At the ML-r2SCAN, quasi-harmonic to first order level, Co2TaGe (space group I4/mmm) shows a r2SCAN-calculated average linear thermal expansivity at T = 300 K of 9.6 ppm/°C.
According to ML-HSE06 with spin–orbit coupling, Si0.96875Sn0.03125/Hg0.125Zn0.875S0.0625Se0.9375 on Ge(110) (remark: this method failed a lab check) has a VBO (Si0.96875Sn0.03125 relative to Hg0.125Zn0.875S0.0625Se0.9375) of 0.79 eV.
According to ML-r2SCAN+rVV10 with HSE06 band edges, the hydrogen vacancy (V_H) in C2H6P2S6 (space group P21/c) (in the growth that favours it most) (remark: further charges may be stable) has a defect formation enthalpy with the Fermi energy at midgap of 1.17 eV.
At the ML-r2SCAN+rVV10 level, Pm-3m LaPd3(100) on P63/mmc Ti2AlC(0001) (remark: this method failed a lab check) shows a work per unit area to separate the interface into two free surfaces of 4.84 J m⁻².